Properties predicted by machine learning for materials that may not exist

At the ML-DFT-r2SCAN level, the a-SiO2/a-HfO2 interface with Rb–U oxide interlayer (cation ratio 75:25) (remark: a learned potential made the glass; this method failed a lab check; the HfO2 is largely crystalline) shows a threshold voltage shift of -1.337 V. According to ML-DFT-r2SCAN, the a-SiO2/a-HfO2 interface with Ti–Zr oxide interlayer (cation ratio 75:25) (remark: a learned potential made the glass; this method failed a lab check; the HfO2 is largely crystalline) has a threshold voltage shift of -0.066 V.